Approximate values from a learned model for known or invented materials (not calculations):

When SrCaGe(100) covered by ZnSe(111)A is calculated with ML-r2SCAN+rVV10 with HSE06 band edges, the conduction band lineup (film measured from the substrate) is 0.10 eV. We ran ML-r2SCAN+rVV10 with HSE06 band edges on GdScO3(001) covered by PbTe(110) (remark: 4f levels left out) and found that its conduction band lineup (film measured from the substrate) is -3.63 eV. We ran ML-r2SCAN+rVV10 with HSE06 band edges on P63/mmc Sc2O2S(0001) on I4/mmm Ca2ZnN2(110) and found that its conduction band lineup (film measured from the substrate) is 0.82 eV. When hexagonal MoTe2(0001) covered by SnO2(110) is calculated with ML-r2SCAN+rVV10 with HSE06 band edges, the conduction band lineup (film measured from the substrate) is -1.33 eV. We ran ML-r2SCAN+rVV10 with HSE06 band edges on BaZnOS(110) covered by CaNb2O6(110), lattice match 2 and found that its conduction band lineup (film measured from the substrate) is -0.75 eV. We ran ML-r2SCAN+rVV10 with HSE06 band edges on Ba3V2O8(0001) covered by LiF(100) and found that its conduction band lineup (film measured from the substrate) is 3.86 eV. We ran ML-r2SCAN+rVV10 with HSE06 band edges on Al2TiO5(010) covered by LuNbO4(110) and found that its conduction band lineup (film measured from the substrate) is 1.32 eV. When CuInS2(110) covered by Ba4As2O(101) is calculated with ML-r2SCAN+rVV10 with HSE06 band edges, the conduction band lineup (film measured from the substrate) is 0.58 eV. We ran ML-r2SCAN+rVV10 with HSE06 band edges on PbZrO3(001) covered by Ca2ZnN2(001) and found that its conduction band lineup (film measured from the substrate) is -0.49 eV. We ran ML-r2SCAN+rVV10 with HSE06 band edges on Ag2BaS2(0001) covered by K2O(110) and found that its conduction band lineup (film measured from the substrate) is 1.55 eV. When Fm-3m ZrO2(111) on I41/a ZrGeO4(001) is calculated with ML-r2SCAN+rVV10 with HSE06 band edges, the conduction band lineup (film measured from the substrate) is -0.08 eV. We ran ML-r2SCAN+rVV10 with HSE06 band edges on ZrOS(100) covered by Ar(110) and found that its conduction band lineup (film measured from the substrate) is 1.70 eV.